Machine-learning estimates, not calculations

## SiO2 (P3221), P on O moving with a neighbouring V_O, q = -1, α-quartz
ML-r2SCAN results
migration energy: 4.73 eV

## SnO2 (P42/mnm), Fe migration by the interstitial mechanism, rutile, charge +4
ML-r2SCAN results
diffusion barrier: 1.24 eV

## zinc-blende BAs, 0 state of vacancy-assisted Ca on B sites (with V_B)
ML-predicted r2SCAN results
kinetic barrier to long-range diffusion: 3.59 eV

## NiSi (Pnma), O on Ni moving with a neighbouring V_Ni, orthorhombic
surrogate r2SCAN results
hopping barrier for long-range diffusion: 2.09 eV